These calculated values have been blurred a little, so none is exact

[approximate HSE06] β-Ga₂O₃, Zr-for-Ga substitution next to a Cl-for-O substitution: association energy (neutral defects, isolated defects minus complex) = -1.09 eV
[approximate HSE06] N2 O1 Si2 (Cmc2₁), O vacancy next to a C-for-N substitution: association energy (C_N[0] + V_O[2+] ⇌ (C_N-V_O)[2+], isolated defects minus complex) = -0.21 eV